ML-r2SCAN+rVV10 with HSE06 band edges predicts that the chalcopyrite-type zinc tin antimonide (100)/cuprite cuprous oxide (111) heterojunction has a valence-band edge of ZnSnSb2 above that of Cu2O of 1.02 eV.

ML-r2SCAN+rVV10 with HSE06 band edges predicts that the orthorhombic iron diselenide (010)/orthorhombic CsCuO (110) heterojunction has a valence-band edge of FeSe2 above that of CsCuO of -0.34 eV.

ML-r2SCAN+rVV10 with HSE06 band edges predicts that the rhombohedral NaHoS2 (0001)/trigonal CaMg2As2 (0001) heterojunction (remark: 4f levels left out) has a valence-band edge of NaHoS2 above that of CaMg2As2 of -1.94 eV.

ML-r2SCAN+rVV10 with HSE06 band edges gives the cubic CsHgF3 (100)/tetragonal Ga2AsP (112) [zincblende (110)] heterojunction a valence-band edge of CsHgF3 above that of Ga2AsP of -1.68 eV.

ML-r2SCAN+rVV10 with HSE06 band edges gives the orthorhombic praseodymium scandate (100)/cubic lead sulfide (100) heterojunction (remark: 4f levels left out) a valence-band edge of PrScO3 above that of PbS of -2.67 eV.

ML-r2SCAN+rVV10 with HSE06 band edges predicts that the rhombohedral MgAl2Se4 (0001)/orthorhombic zinc orthostannate (101) [spinel (111)] heterojunction has a valence-band edge of MgAl2Se4 above that of Zn2SnO4 of 0.29 eV.

ML-r2SCAN+rVV10 with HSE06 band edges predicts that the cubic calcium telluride (100)/monoclinic Y2MoO6 (100) heterojunction has a valence-band edge of CaTe above that of Y2MoO6 of 2.46 eV.

ML-r2SCAN+rVV10 with HSE06 band edges predicts that the tetragonal AlInAs2 (100) [zincblende (110)]/tetragonal tin dioxide (100) heterojunction has a valence-band edge of AlInAs2 above that of SnO2 of 3.10 eV.

ML-r2SCAN+rVV10 with HSE06 band edges gives the orthorhombic perovskite lanthanum chromite (100)/orthorhombic molybdenum trioxide (100) heterojunction a valence-band edge of LaCrO3 above that of MoO3 of 1.94 eV.

ML-r2SCAN+rVV10 with HSE06 band edges predicts that the monoclinic XeF3 (010)/chalcopyrite magnesium germanium phosphide (110) heterojunction has a valence-band edge of XeF3 above that of MgGeP2 of -1.57 eV.

ML-r2SCAN+rVV10 with HSE06 band edges predicts that Cmc21 Zn2PN3(100) on Pnma BaI2(100) has a valence-band edge of Zn2PN3 above that of BaI2 of 1.11 eV.

ML-r2SCAN+rVV10 with HSE06 band edges predicts that the C54 RuAl2 (001)/cubic scandium oxide (100) heterojunction, lattice match 2 has a valence-band edge of RuAl2 above that of Sc2O3 of 4.11 eV.

ML-r2SCAN+rVV10 with HSE06 band edges predicts that the tin selenide (010) (Cmcm)/α-SeO2 (100) heterojunction has a valence-band edge of SnSe above that of SeO2 of 4.28 eV.

ML-r2SCAN+rVV10 with HSE06 band edges predicts that the tetragonal Sr4As2O (001)/tetragonal barium molybdate (001) heterojunction has a valence-band edge of Sr4As2O above that of BaMoO4 of 4.21 eV.

ML-r2SCAN+rVV10 with HSE06 band edges gives the trigonal magnesium antimonide (0001)/tetragonal germanium dioxide (110) heterojunction a valence-band edge of Mg3Sb2 above that of GeO2 of 3.76 eV.

ML-r2SCAN+rVV10 with HSE06 band edges gives P4mm PbTiO3(100) on P-1 HfZrO4(001) [baddeleyite (001)] a valence-band edge of PbTiO3 above that of HfZrO4 of 1.26 eV.